| crystal | space group | system | functional | remark | formation energy with Fermi level in mid gap [eV] |
|---|---|---|---|---|---|
| Lu3Al6BO15 | P-1 | Al_i, at the chemical potential limit most favorable to the defect | ML-r²SCAN with HSE06 band edges | further charges may be stable | 2.43 |